README: all listed values are machine-learned estimates of what the stated method would give and should not be cited as calculations or measurements. Some random noise has been added.

The surrogate HSE06 data give the neutral-state binding energy for an extra Ta atom between lattice sites immediately neighbouring the Ta_i defect in SiGe, ordered as zinc blende (the real alloy is random) as 1.0 eV.
When the first-neighbour pair formed by an interstitial Au atom and F occupying one Si site in SiGe is treated with surrogate HSE06, the association energy (energy released on pairing, with all species neutral) is 3.0 eV.
The value we adopt for the surrogate HSE06 neutral binding energy (referenced to the two isolated neutral defects, positive if pairing is favoured) of a single Cd atom replacing Ge next to one P atom in place of a host Si atom in SiGe, ordered as zinc blende (the real alloy is random) is about 2.40 eV.
In surrogate HSE06, the defect-pair binding energy associated with a defect pair in SiGe (F-43m) with Br substituting for Si next to Ta occupying one Ge site (remark: all defects neutral) is 1.5 eV.
For one S atom in an interstitial position added to a cluster of three Te substituted next to a vacancy in Si, the surrogate HSE06 interstitial binding energy (relative to the existing neutral cluster and a distant neutral interstitial, positive if bound) is 2.0 eV.
We report the surrogate HSE06 interstitial detachment energy (cost of moving the added interstitial far from the cluster, all species neutral) for the Cl_i defect held at a single Be2V defect in Ge as 4.5 eV.
